Approximate values from a learned model for possibly hypothetical materials (not simulated directly):

ML-r2SCAN with hybrid band edges run on amorphous Zr0.7Mg0.3O1.7 on monolayer WSe2 (remark: a learned potential made the glass; this method failed a lab check) finished: electron tunneling barrier = 1.72 eV
ML-r2SCAN with hybrid band edges run on amorphous Al0.5Y0.5O0.6N0.6/GaSb interface (remark: a learned potential made the glass; this method failed a lab check) finished: electron tunneling barrier = 1.61 eV
ML-r2SCAN with hybrid band edges run on amorphous Al0.8Zr0.2O1.6/single-layer MoSe2 interface (remark: a learned potential made the glass; this method failed a lab check) finished: electron tunneling barrier = 1.84 eV
ML-r2SCAN with hybrid band edges run on amorphous Hf0.8Ti0.2O1.45N0.36/GaN interface (remark: a learned potential made the glass; this method failed a lab check) finished: electron tunneling barrier = 0.91 eV
ML-r2SCAN with hybrid band edges run on amorphous ZnSiO3/GaN interface (remark: a learned potential made the glass; this method failed a lab check) finished: electron tunneling barrier = 1.89 eV
ML-r2SCAN with hybrid band edges, after melting in r2SCAN run on amorphous Ca0.8Al0.2O1.1 on GaAs (remark: this method failed a lab check) finished: electron tunneling barrier = 1.69 eV
ML-r2SCAN with hybrid band edges run on amorphous Ti0.7Ga0.3O1.13N0.48/GaN interface (remark: a learned potential made the glass; this method failed a lab check) finished: electron tunneling barrier = 0.38 eV
ML-r2SCAN with hybrid band edges run on amorphous Zr0.7La0.3S1.13N0.48 on monolayer MoS2 (remark: a learned potential made the glass; this method failed a lab check) finished: electron tunneling barrier = 1.46 eV
ML-r2SCAN with hybrid band edges run on amorphous Sc0.8Ta0.2O1.7/4H-SiC interface (remark: a learned potential made the glass; this method failed a lab check) finished: electron tunneling barrier = 0.50 eV
ML-r2SCAN with hybrid band edges run on amorphous Tm0.9Nd0.1O1.5/GaN interface (remark: a learned potential made the glass; this method failed a lab check; 4f levels left out) finished: electron tunneling barrier = 1.37 eV
ML-r2SCAN with hybrid band edges run on amorphous Hf0.8P0.2O2.1/4H-SiC interface (remark: a learned potential made the glass; this method failed a lab check) finished: electron tunneling barrier = 1.48 eV
ML-r2SCAN with hybrid band edges run on amorphous Si0.7Al0.3O1.85 on InGaAs2 (remark: a learned potential made the glass; this method failed a lab check) finished: electron tunneling barrier = 4.51 eV
ML-r2SCAN with hybrid band edges run on amorphous Sc0.5Ga0.5O0.91N0.39/4H-SiC interface (remark: a learned potential made the glass; this method failed a lab check) finished: electron tunneling barrier = -0.23 eV
ML-r2SCAN with hybrid band edges run on amorphous Hf0.9La0.1O1.95 on 3C-SiC (remark: a learned potential made the glass; this method failed a lab check) finished: electron tunneling barrier = 2.54 eV
ML-r2SCAN with hybrid band edges run on amorphous Ga0.6Si0.4O1.24N0.31/Si interface (remark: a learned potential made the glass; this method failed a lab check) finished: electron tunneling barrier = 0.43 eV
ML-r2SCAN with hybrid band edges run on amorphous P0.7Si0.3O2.35/single-layer MoSe2 interface (remark: a learned potential made the glass; this method failed a lab check) finished: electron tunneling barrier = 2.27 eV
ML-r2SCAN with hybrid band edges run on amorphous Hf0.8Ho0.2O1.63N0.18/single-layer WSe2 interface (remark: a learned potential made the glass; this method failed a lab check; 4f levels left out) finished: electron tunneling barrier = 1.83 eV
ML-r2SCAN with hybrid band edges run on amorphous La0.7Ba0.3O1.16N0.13 on 4H-SiC (remark: a learned potential made the glass; this method failed a lab check) finished: electron tunneling barrier = -0.31 eV
ML-r2SCAN with hybrid band edges run on amorphous LuO1.29N0.14/GaN interface (remark: a learned potential made the glass; this method failed a lab check) finished: electron tunneling barrier = 1.20 eV
ML-r2SCAN with hybrid band edges run on amorphous Ge0.6Nb0.4O1.6N0.4/GaN interface (remark: a learned potential made the glass; this method failed a lab check) finished: electron tunneling barrier = 0.86 eV
ML-r2SCAN with hybrid band edges run on amorphous Ho0.7Pb0.3O1.65/single-layer WS2 interface (remark: a learned potential made the glass; this method failed a lab check; 4f levels left out) finished: electron tunneling barrier = 1.98 eV
ML-r2SCAN with hybrid band edges run on amorphous CdTiO3/SiGe interface (remark: a learned potential made the glass; this method failed a lab check) finished: electron tunneling barrier = 0.73 eV
ML-r2SCAN with hybrid band edges run on amorphous Tb2O3 on 3C-SiC (remark: a learned potential made the glass; this method failed a lab check; 4f levels left out) finished: electron tunneling barrier = 2.57 eV
ML-r2SCAN with hybrid band edges run on amorphous AlNbO4 on InGaAs2 (remark: a learned potential made the glass; this method failed a lab check) finished: electron tunneling barrier = 1.97 eV